Surrogate-model predictions

With ML-estimated r2SCAN+rVV10, we obtain for Tl(0001) on Sc2O3(110) (bixbyite structure) (remark: this method failed a lab check: a work of adhesion's change between two substrates) a work of separation of 0.58 J/m². Calculations on CdBr2(0001) (P6_3mc) covered by Ta(111) (Im-3m) with ML-estimated r2SCAN+rVV10 (remark: this method failed a lab check: work of separation) yield a work of separation of 0.77 J/m². Calculations on Cu3NbS4(110) (P-43m) covered by Ru5Si3(110) (Pbam) with ML-estimated r2SCAN+rVV10 (remark: this method failed a lab check: work of separation) yield a work of separation of 1.76 J/m². Calculations on Ni5Ge3(100) (C2) covered by La(0001) (P6_3/mmc) with ML-estimated r2SCAN+rVV10 yield a work of separation of 3.14 J/m².